ML-r2SCAN predicts that AlGaSi2O7 in No. 24 has an εs of 7.0.